Estimates from a network trained on simulations for materials that may not exist.

W substituting for Sb in cubic Ba₄Sb₆S₁₉ [I23, cubic] was studied in ML-DD-RSH-CAM (remark: further charges may be stable), where its trap level E_t − E_v (0/+1) equals 1.23 eV.
A F interstitial in tetragonal K₂AlF₅ [P4/mmm, tetragonal] was studied in ML-DD-RSH-CAM (remark: further charges may be stable), where its trap level E_t − E_v (0/+1) equals 2.78 eV.
Within ML-r²SCAN with HSE06 band edges, F substituting for O in tetragonal Na₂HgO₂ [I4/mmm, tetragonal] (remark: further charges may be stable) is found to have a trap level E_t − E_v (0/+1) of 1.57 eV.
Within ML-DFT-HSE06, Al substituting for Zn in trigonal ordered Mg₀.₅Zn₀.₅O [P3m1, trigonal] (remark: further charges may be stable) is found to have a trap level E_t − E_v (0/+1) of 3.49 eV.
A Hf interstitial in orthorhombic Rb₂HfO₃ [Cmcm, orthorhombic] was studied in ML-r²SCAN with HSE06 band edges (remark: further charges may be stable), where its trap level E_t − E_v (0/+1) equals 4.67 eV.
F substituting for Se in rhombohedral Mg₂P₂Se₆ [R-3, rhombohedral] was studied in ML-r²SCAN+rVV10 with HSE06 band edges (remark: further charges may be stable), where its trap level E_t − E_v (0/+1) equals 0.63 eV.
P vacancy in Sr5Ga2P6 [Pbam] was studied in ML-DFT-HSE06 (remark: further charges may be stable), where its trap level E_t − E_v (0/+1) equals 0.56 eV.
Within ML-DD-RSH-CAM, N substituting for O in monoclinic Li₆Ho(BO₃)₃ [P2₁/c, monoclinic] (remark: further charges may be stable; 4f levels left out) is found to have a trap level E_t − E_v (0/+1) of 2.19 eV.
Within ML-r²SCAN+rVV10 with HSE06 band edges, K on the S site in rhombohedral KIrS₂ [R-3m, rhombohedral] (remark: further charges may be stable) is found to have a trap level E_t − E_v (0/+1) of 0.76 eV.
A vacancy on the P sublattice in cubic LiMgP [P-43m, cubic] was studied in ML-r²SCAN with HSE06 band edges (remark: further charges may be stable), where its trap level E_t − E_v (0/+1) equals 2.12 eV.
Within ML-r²SCAN with HSE06 band edges, a Sr interstitial in orthorhombic SrMgF₄ [Cmc2₁, orthorhombic] (remark: further charges may be stable) is found to have a trap level E_t − E_v (0/+1) of 8.40 eV.
Within ML-DFT-HSE06, H in an interstitial position in trigonal BaAg₂MgV₂O₈ [P-3, trigonal] (remark: further charges may be stable) is found to have a trap level E_t − E_v (0/+1) of 2.72 eV.
Within ML-DD-RSH-CAM, Na substituting for Ba in rhombohedral Ba₃(AsO₄)₂ [R-3m, rhombohedral] (remark: further charges may be stable) is found to have a trap level E_t − E_v (0/+1) of 1.35 eV.
Within ML-r²SCAN+rVV10 with HSE06 band edges, W substituting for Sb in monoclinic ordered Mg₀.₅Cd₀.₅Sb₂ [P2₁, monoclinic] (remark: further charges may be stable) is found to have a trap level E_t − E_v (0/+1) of 0.42 eV.
Within ML-r²SCAN with HSE06 band edges, a vacancy on the S sublattice in monoclinic DyAsS₄ [P2₁/m, monoclinic] (remark: further charges may be stable; 4f levels left out) is found to have a trap level E_t − E_v (0/+1) of 0.53 eV.
Within ML-DFT-HSE06, Pr on Sr's site in SrCaS2 [Pna21] (remark: further charges may be stable; 4f levels left out) is found to have a trap level E_t − E_v (0/+1) of 3.46 eV.
A vacancy on the Fe sublattice in rhombohedral Ga₄Fe₆O₁₅ [R3, rhombohedral] was studied in ML-r²SCAN with HSE06 band edges (remark: further charges may be stable), where its trap level E_t − E_v (0/+1) equals 1.09 eV.
Ba substituting for K in tetragonal KNaLaNbO₅ [P4/nmm, tetragonal] was studied in ML-DD-RSH-CAM (remark: further charges may be stable), where its trap level E_t − E_v (0/+1) equals 5.75 eV.
Within ML-DFT-HSE06, a Ga interstitial in orthorhombic CaGa₂S₄ [Cccm, orthorhombic] (remark: further charges may be stable) is found to have a trap level E_t − E_v (0/+1) of 3.27 eV.
Zr on Lu's site in Lu3CuSiS7 [P63] was studied in ML-DD-RSH-CAM (remark: further charges may be stable), where its trap level E_t − E_v (0/+1) equals 2.20 eV.
Within ML-r²SCAN+rVV10 with HSE06 band edges, Sc on the Cs site in triclinic CsSc₃Te₅ [P-1, triclinic] (remark: further charges may be stable) is found to have a trap level E_t − E_v (0/+1) of 0.84 eV.
Within ML-r²SCAN+rVV10 with HSE06 band edges, I substituting for Te in cubic BaTe [Fm-3m, cubic] (remark: further charges may be stable) is found to have a trap level E_t − E_v (0/+1) of 2.27 eV.
Within ML-DFT-HSE06, H in an interstitial position in tetragonal AgHg₂AlS₄ [I-42m, tetragonal] (remark: further charges may be stable) is found to have a trap level E_t − E_v (0/+1) of 1.57 eV.
C on Cl's site in C6H4BrClO [Cm] was studied in ML-DFT-HSE06 (remark: further charges may be stable), where its trap level E_t − E_v (0/+1) equals 0.52 eV.